1. Ag2Ta17La13Sr3 [Pmm2]: ML-r2SCAN meta-GGA formation enthalpy 0.11 eV per atom